Neither calculated nor measured, every value below is a machine-learned model's estimate of what the named method would find. Some random noise has been added.

For CuAu (101) deposited over 8.6 atoms of Cl per square nanometre on Cu2O (111) (remark: this method failed a lab check: a work of adhesion's change between two substrates), the relaxed separation work (lower of the values for leaving the impurity on the film or on the substrate) at the estimated r2SCAN+rVV10 level of theory is 0.8 J m⁻².
This section concerns the Mn–H complex (Mn_{i}–H_{O}) in sinoite (Si2N2O), whose binding energy (positive if they attract) (between neutral defects) in estimated HSE06 is 3.7 eV.
The estimated HSE06 prediction for the binding energy of the complex for neutral defects (positive means attraction) of the Ag-Cr pair (Ag_i–Cr_i) in ZnTe is about 0.42 eV.
Turning to the Pd_i-Ca_Al complex in aluminum arsenide (AlAs), the estimated HSE06 E_bind (energy cost of separating the pair) for neutral pair from neutral constituents amounts to 1.4 eV.
With estimated r²SCAN, the impurity-modified work of separation for an overlayer of Bi (0001) on BiOCl (001) with a sheet density of 7.4e14 Zr atoms per cm² at the buried interface (remark: not checked against measurements) is 0.0 J m⁻².
The short answer is that the estimated HSE06 binding energy of the complex (positive = bound) for neutral pair from neutral constituents for a complex of a H-on-Ge substitution and an O-on-Si substitution (H_Ge–O_Si) in zinc-blende Si₀.₅Ge₀.₅ (ordered alloy structure) is 2.01 eV.
Turning to Sr on Ge's site next to Zr on Ge's site in diamond-cubic Ge (Fd-3m), the estimated HSE06 binding energy (positive if they attract) (between neutral defects) amounts to 2.7 eV.
For the separation energy per unit area (after relaxation, impurity kept on the side that minimizes the energy) of the W (110)/S-terminated Ti2SC (0001) stack with 4.5 atoms of Cl per square nanometre between the layers (remark: not checked against measurements), estimated r²SCAN yields 0.30 J m⁻².
